According to ML-r²SCAN, the (011) facet of monoclinic La2IrGa (space group P2_1/m) has a r²SCAN ΔE_ads(C) of 1.9 eV.
At the ML-RPBE level, the (10-13) surface of InZrC2 (space group P6/mmm) shows an OH adsorption energy (RPBE) of -1.0 eV.